Machine-learning estimates, not calculations

PrHg(110) [Pm-3m]/MoP(10-10) [P-6m2] junction by surrogate r²SCAN+rVV10 => work of separation 2.48 J/m²
Fm-3m Co(111) on Fm-3m AcH2(111) by surrogate r²SCAN+rVV10 => work of separation 2.3 J/m²
Mo3Si(110) [Pm-3n]/Rb2Se(111) [Fm-3m] junction by surrogate r²SCAN+rVV10 (remark: this method failed a lab check: work of separation) => work of separation 0.96 J/m²
Sr2NI(0001) [R-3m]/MgI2(0001) [P-3m1] junction by surrogate r²SCAN+rVV10 => work of separation 0.16 J/m²
RbCl(100) [Fm-3m]/BaTiO3(100) [P4mm] junction by surrogate r²SCAN+rVV10 => work of separation 0.44 J/m²
R-3m PtCoO2(0001) on I4/mcm Ta2Ni(101) by surrogate r²SCAN+rVV10 => work of separation 6.83 J/m²
Hf5Si3(10-10) [P63/mcm]/ZrTe3(10-1) [P21/m] junction by surrogate r²SCAN+rVV10 => work of separation 2.52 J/m²
V3Sn(100) [Pm-3n]/Co2AlSi2(11-20) [P-3m1] junction by surrogate r²SCAN+rVV10 => work of separation 3.37 J/m²
Li(110) [Im-3m]/DyH2(110) [Fm-3m] junction by surrogate r²SCAN+rVV10 => work of separation 1.07 J/m²
R-3 Mo3Te4(10-11) on P63/m Nb3S4(10-10) by surrogate r²SCAN+rVV10 => work of separation 1.23 J/m²
Pm-3n W(100) on Pm-3n V3Sb(110) by surrogate r²SCAN+rVV10 => work of separation 6.51 J/m²
Pd(111) [Fm-3m]/Ca4Sb2O(001) [I4/mmm] junction by surrogate r²SCAN+rVV10 (remark: this method failed a lab check: work of separation) => work of separation 2.15 J/m²
P63/mcm Zr5Si3(10-10) on I4/mcm Ta2B(101) by surrogate r²SCAN+rVV10 => work of separation 4.37 J/m²
Nb3Pt(110) [Pm-3n]/WB2(0001) [P63/mmc] junction by surrogate r²SCAN+rVV10 => work of separation 5.07 J/m²
TiN(001) on B-ended YB2(0001) (aluminium diboride structure) by surrogate r²SCAN+rVV10 (remark: this method has passed no lab check, and failed one on pairs that react) => work of separation 3.31 J/m²
Ta2Ni(101) [I4/mcm]/Ag2F(10-10) [P-3m1] junction by surrogate r²SCAN+rVV10 => work of separation 3.33 J/m²